Surrogate-model predictions

Formula & System & Theory & Result \\
\hline
GaAs & Sn$_{Ga}$-Ti$_{Ga}$ associate & ML-HSE & binding energy (positive if they attract) (between neutral defects) 0.01 eV \\
cubic diamond (C) & indium substitutional paired with a vanadium interstitial defect & ML-predicted HSE & binding energy (positive if they attract) (In_C(-1) + vanadium_i(+1) → In_C–vanadium_i(0)) 2.45 eV \\